Crystal  Space group  Theory  D_calc [g/cm^3]
U4NAs  #15  ML-r2SCAN+rVV10  14.7
GeH2Cl  C2/m  ML-HSE06  2.16
LaPdCd4Ga2  P4/mmm  ML-r2SCAN  8.04
ScYZn2In  #123  ML-r2SCAN  6.00
CaY4Sb5  #71  ML-r2SCAN+rVV10  5.56
Ba2Al4InPd3  #42  ML-r2SCAN  5.90
Ba4NiSb5  #63  ML-r2SCAN+rVV10  5.84
In2Ir2Se7  #227  ML-r2SCAN  7.80